Rough figures, taken from calculations and perturbed at random

approximate HSE06 run on wurtzite GaN, complex of the S-on-N substitution and C substituting for Ga at nearest-neighbour separation finished: binding energy (positive if they attract) (C_Ga(+1) + S_N(+1) → C_Ga–S_N(+2)) = 0.44 eV
approximate HSE06 run on monoclinic HfO2, N at a site normally held by O directly beside Ba substituting for Hf (remark: Ba_Hf–N_O(+4) may not be converged; the host may rearrange around Ba_Hf–N_O(+4); the host may rearrange around Ba_Hf(0)) finished: complex binding energy, Ba_Hf(0) + N_O(+4) → Ba_Hf–N_O(+4) = 1.72 eV